Estimated by a model fitted to DFT

crystal  theory  remark  W_sep [J/m²]
Zn(0001) on Ta2B(101)  estimated r²SCAN+rVV10  this method has passed no lab check, and failed one on pairs that react  3.23
orthorhombic BiInO3(010) deposited on orthorhombic SrHfO3(001)  estimated r²SCAN+rVV10  -  2.61
cuprite Cu2O(111) deposited on zircon-type ZrSiO4(100)  estimated r²SCAN+rVV10  -  0.98
TaN(10-10) (P-62m) deposited on cubic LuRh2(111)  estimated r²SCAN+rVV10  -  4.19
I41/amd Mo2N(001) on Im-3m Fe(110)  estimated r²SCAN+rVV10  -  3.75
Ag(001) on ZnO(11−20)  estimated r²SCAN+rVV10  this method failed a lab check: a work of adhesion's change between two substrates  1.04
antifluorite Ir2P(100) deposited on tetragonal CuBSe2(101)  estimated r²SCAN+rVV10  this method failed a lab check: work of separation  2.16
P63/mmc Ho(0001) on Pnma Ir2Si(010)  estimated r²SCAN+rVV10  -  4.37
cubic ZrRu(110) deposited on trigonal Ho2O2Se(0001)  estimated r²SCAN+rVV10  this method failed a lab check: work of separation  2.03
orthorhombic NdBO3(101) deposited on SiO2(001) (I-42d)  estimated r²SCAN+rVV10  -  2.21
cubic ZnS(110) deposited on tetragonal HgCdTe2(100) [zincblende (110)]  estimated r²SCAN+rVV10  -  0.28
cubic SrPd2(110) deposited on cubic CdTe(110)  estimated r²SCAN+rVV10  this method failed a lab check: work of separation  1.36
Sc(0001) on OsB2(110)  estimated r²SCAN+rVV10  this method has passed no lab check, and failed one on pairs that react  4.73
P-4m2 AlInAs2(001) [zincblende (100)] on I4/mmm SnF4(001)  estimated r²SCAN+rVV10  -  0.59
Ce(111) on YB-ended YB2(11−21) (aluminium diboride structure)  estimated r²SCAN+rVV10  this method has passed no lab check, and failed one on pairs that react  2.71
Fd-3m ScNi2(110) on Fd-3m ZrW2(110)  estimated r²SCAN+rVV10  -  4.77